Estimates, from a fitted model

For each compound: ML-estimated room-temperature thermal conductivity [W/(m K)]; ML-estimated Young's modulus [GPa]; ML-estimated heat of formation [eV/atom]; ML-estimated Debye temperature [kelvin]
Mn3P2 (P42/nmc): 5.2 160 -0.55 430
Sr2ErCoN3: 2.27 120 -1.03 330
VOsMg (F-43m): 16.4 190 -0.15 350
Nb3W: 70 140 -0.04 290
Ba2NiAs2O8: 2.16 80 -2.23 340
K2Bi4Se7: 0.71 41 -0.59 160
Li3B4H14Si8N11: 5.1 51 -0.70 470
AlCr0.08Ge0.92Te3: 0.98 38 -0.35 180
Nd2Ge2O7: 2.21 150 -2.90 430
Er3Ge3O10F: 2.49 160 -3.01 440
Zr0.8Y0.2O1.926: 2.09 220 -3.81 550
NdCrSe3: 1.48 100 -1.43 270
Sm(LiO)3: 2.96 150 -2.74 560
Mg4Ga6SO16: 4.12 150 -2.46 530
Na0.4InCu0.495Ag0.055Te2: 1.00 31 -0.45 160
Cu3BiS4: 1.79 54 -0.29 240